Task: estimate the ML-r2SCAN+rVV10 result for Cmcm SrSn(010) on Fm-3m Pd(100).
Answer: minimum interfacial distance 2.66 angstrom

Task: estimate the ML-r2SCAN result for Mn4ZnAsC2 (C2).
Answer: largest magnetic moment from the spin density integrated over an atomic sphere 2.84 μB

Task: estimate the ML-r2SCAN result for intermetallic IrAlSn2 (Aem2).
Answer: B/G 2.14

Q: What does ML-r2SCAN+rVV10 give for KYS2 (0001) deposited on Sr3P2O8 (0001)?
A: The minimum interfacial distance is 2.66 angstrom.